Surrogate-model predictions

With surrogate HSE06, we obtain for the nearest-neighbour pair of S substituting for N and one Na atom in an interstitial position in wurtzite GaN a binding energy when E_F lies at mid-gap of -0.42 eV.
With surrogate HSE06, we obtain for a Cl interstitial beside S replacing a N atom in wurtzite AlN a neutral binding energy of 2.84 eV.
With ML-HSE06, we obtain for the nearest-neighbour pair of one O atom in place of a host N atom and an interstitial Be atom in cubic BN (remark: shallow levels aren't counted) a ε(+1/0) above the valence band maximum of 5.18 eV.
Calculations on the P_C-H_i complex in C [Fd-3m] with ML-predicted HSE06 (remark: shallow levels aren't counted) yield a +2/+1 transition level relative to the CBM (downward) of 4.77 eV.
Calculations on substitutional Sr on the Ge site paired with substitutional Sb on the Ge site at nearest-neighbour distance in diamond-cubic Ge [Fd-3m] with ML-HSE06 yield a binding energy (positive if they attract) (Sb_Ge(+1) + Sr_Ge(0) → Sb_Ge–Sr_Ge(+1)) of 0.49 eV.
With ML-HSE06, we obtain for Nb on Y's site next to W on Y's site in cubic Y2O3 [Ia-3] (remark: shallow levels aren't counted) a (+4/+3) level measured from the valence band maximum of 2.42 eV.
With ML-predicted HSE06, we obtain for La migration by the interstitial mechanism in Cu2O [Pn-3m] (cuprite, charge +3) a kinetic barrier to long-range diffusion of 0.84 eV.
With surrogate HSE06, we obtain for one P atom in place of a host Si atom with one Li atom in an interstitial position as its nearest neighbour in alpha-quartz SiO2 (remark: shallow levels aren't counted) a distance of the +2/0 level below the conduction band of 3.47 eV.
With ML-r2SCAN, we obtain for Y hopping via vacancies in GaSb [F-43m] (zinc-blende, on Ga's site, paired with a vacancy of Ga, charge -3) a diffusion barrier of 2.04 eV.
Calculations on Sn on Zn's site next to Zr on Ga's site in InGaZnO4 [P2/m] (an ordered alloy) with ML-HSE06 (remark: shallow levels aren't counted) yield a +3/+2 thermodynamic level (from VBM) of 2.72 eV.
Calculations on As_i [+3] in Al2O3 (corundum) with ML-r2SCAN yield a diffusion barrier of 3.05 eV.
With surrogate HSE06, we obtain for a Fe_Hf substitution next to a W_Hf substitution in HfO2 [Pca21] (remark: shallow levels aren't counted) a transition level above valence band (+1/0) of 2.95 eV.
Calculations on an extra Cu atom between lattice sites next to the V_Si defect in 4H-SiC with ML-predicted HSE06 yield a neutral binding energy of 4.42 eV.
With ML-predicted HSE06, we obtain for a complex of a K_Zr substitution and a vacant Zr site in HfZrO4 [Pc] (an ordered alloy) a binding energy at E_F = mid-gap of -0.9 eV.
With ML-predicted HSE06, we obtain for vacancy-mediated Fe_Zn (V_Zn partner) in the -1 charge state in ZnSe [F-43m] (zinc-blende) a kinetic barrier to long-range diffusion of 1.4 eV.
With ML-estimated HSE06, we obtain for the +1 state of Co on interstitial sites in SnO [P4/nmm] (tetragonal) an activation energy for migration of 0.68 eV.
With ML-HSE06, we obtain for the Mo_Ga-Ga_i pair in β-Ga2O3 [C2/m] (remark: shallow levels aren't counted) a transition level for +3/+2 relative to the VBM of 3.36 eV.
Calculations on a single Cu interstitial and C on the O sublattice on neighbouring sites in A-La2O3 with surrogate HSE06 (remark: shallow levels aren't counted) yield a transition level above valence band (+5/+3) of 2.74 eV.
With ML-predicted HSE06, we obtain for substitutional F on the O sublattice beside B at a Ti site in rutile TiO2 an energy released by the reaction B_Ti(-1) + F_O(+1) → B_Ti–F_O(0) of 0.31 eV.
With estimated HSE06, we obtain for one C atom in place of a host O atom directly beside substitutional P on the Sn site in rutile SnO2 a defect-pair binding energy for C_O(+2) + P_Sn(+1) → C_O–P_Sn(+3) of 1.08 eV.
With ML-predicted HSE06, we obtain for an extra, interstitial Mn atom beside a Re_Zr substitution in monoclinic ZrO2 [P21/c] a neutral-state association energy of 0.74 eV.
Calculations on a complex of a Ge_In substitution and substitutional I on the As sublattice in In0.5Ga0.5As, with In and Ga in alternate (001) planes (the real alloy is mostly random) with ML-HSE06 (remark: shallow levels aren't counted) yield a transition level for +3/+1 relative to the VBM of 0.37 eV.
With estimated HSE06, we obtain for the +1 state of N_i in CdTe [F-43m] (zinc-blende) a hopping barrier for long-range diffusion of 1.01 eV.
With ML-HSE06, we obtain for interstitial O and substitutional Te on the N site on neighbouring sites in beta-Si3N4 [P63/m] an energy released by the reaction Te_N(+1) + O_i(-1) → Te_N–O_i(0) of 2.01 eV.
Calculations on the B_In-C_i complex in zinc-blende InP with ML-predicted HSE06 yield an energy gain upon B_In(0) + C_i(-1) → B_In–C_i(-1) of 0.91 eV.
With ML-estimated HSE06, we obtain for Si at a Ga site beside a Ba_Ga substitution in zinc-blende GaAs [F-43m] a pair binding energy at total charge +1 of 0.36 eV.
With surrogate HSE06, we obtain for In occupying one Si site adjacent to substitutional Br on the Si site in diamond cubic Si [Fd-3m] a binding energy evaluated at mid-gap of 1.71 eV.
With estimated HSE06, we obtain for Cl on the S sublattice with the Ni interstitial as its nearest neighbour in 2H-WS2 a binding energy with pair and constituents neutral of 0.08 eV.
Calculations on Li replacing a Ce atom beside As replacing an O atom in fluorite CeO2 with estimated HSE06 yield an energy lowering upon pairing, As_O(+1) + Li_Ce(-3) → As_O–Li_Ce(-2) of 2.05 eV.
With ML-predicted HSE, we obtain for a defect pair of a barium-on-beryllium substitution and a vanadium interstitial defect in bromellite (BeO) a binding energy (positive if they attract) (Ba_Be(0) + vanadium_i(+1) → Ba_Be–vanadium_i(+1)) of 0.73 eV.
Calculations on a nearest-neighbor pair of the indium vacancy and hafnium in place of one indium atom in bixbyite In2O3 with ML-predicted HSE06 yield a binding energy when E_F lies at the conduction band's bottom of 1.51 eV.
With surrogate HSE06, we obtain for the 1NN complex of an interstitial H atom with the Sb_Mg substitutional defect in B1 MgO (remark: shallow levels aren't counted) a transition level below conduction band (-1/-2) of 0.45 eV.